Estimates, from a fitted model

Columns: ML-estimated enthalpy of formation [eV/atom]; ML-estimated highest Γ-point phonon frequency [cm-1]; ML-estimated volume modulus [GPa]; ML-estimated thermal conductivity k [W/(cm K)]; ML-estimated CTE [10⁻⁶/K]
BrF [Cmcm] = -0.57 486 9.9 0.014 46.4
Cs$_2$LiPrCl$_6$ [Fm$\bar{3}$m] = -2.49 271 22.1 0.0061 36.5
Ge2Pd = -0.34 221 118 0.25 14.5
BaPt$_{0.8}$Fe$_{1.2}$S$_{2.76}$Se$_{0.2}$ = -1.16 387 46.6 0.014 13.7
C$_6$Br$_6$ = 0.10 1342 12.1 0.027 37.3
SrLa$_6$CdSi$_6$O$_{23}$ = -3.46 986 125 0.019 7.8
Cs$_2$NaErBr$_6$ = -2.17 196 17.0 0.0051 36.2
RbIF4 [I4/mcm] = -2.00 531 16.4 0.0069 39.9
manganese dihydride = -0.12 1483 73 0.13 18.5
YReCl$_7$ = -1.54 402 14.8 0.011 22.2
CaLaO$_3$ = -3.31 613 106 0.032 11.7
FePH$_2$O$_5$ = -1.82 2978 65 0.045 11.2
Ga$_2$(SO$_4$)$_3$(H$_2$O)$_9$ = -1.34 3387 29.0 0.013 24.8
Nb$_3$O$_8$ = -2.79 909 120 0.036 4.3
YbSCl = -2.39 310 31.2 0.023 16.8
ZrMnN = -1.23 529 177 0.16 9.1
CrAg$_2$S$_4$ = -0.35 484 29.0 0.010 14.1
Cs2Tl3B3Au2F20 = -2.35 980 21.0 0.008 24.1
Ba$_3$Sc$_2$WO$_9$ [P$\bar{3}$m1] = -3.35 798 144 0.036 9.1
Cs$_2$NdO$_3$ = -2.37 535 49.3 0.012 18.2
B$_8$Te$_9$ = 0.00 976 34.7 0.27 11.0
Tl$_3$SbO$_3$ = -0.96 567 23.9 0.008 19.7
Hg$_3$O$_2$Br$_2$ = -0.56 521 47.9 0.0079 20.5
Hf2Al2O7 = -3.65 897 215 0.034 7.1